Output of a DFT surrogate (not calculations):

We ran ML-RPBE on the (10-14) B2Co3Ga surface (P-3m1) and found that its H adsorption energy (RPBE) is -0.4 eV.
We ran ML-RPBE on the (001) YPbSnGe surface (Cmcm) and found that its S adsorption energy (RPBE) is -0.9 eV.
We ran an ML model of the study of adsorption in HSE06 (starting from r²SCAN's structures) on the (103) Ce3SiS2 surface (Immm) and found that its DFT-HSE06 adsorption energy of atomic hydrogen is -0.3 eV.
We ran ML-RPBE on the (110) surface of Mo4CuAs4 (I4/m) and found that its H adsorption energy (RPBE) is 0.1 eV.
We ran ML-RPBE on the (101) surface of CoPt (P4/mmm) and found that its O adsorption energy (RPBE) is 0.5 eV.
When the (10-1) Mg2Si2AgAsO9 surface (P2_1/m) is calculated with an ML model of the study of adsorption in HSE06 (starting from r²SCAN's structures), the adsorption energy E_ads of OH calculated with the HSE06 hybrid functional is 1.4 eV.
We ran ML-r²SCAN on the (001) CrFe2Ir3 surface (Cmmm) and found that its ΔE_H2O* (r2SCAN) is -0.7 eV.
When the (001) Zr3CrMn8 surface (P1) is calculated with an ML model of the study of adsorption in HSE06+D4 (starting from r²SCAN's structures), the sulfur adsorption energy E_ads at the HSE06-D4 level is -3.5 eV.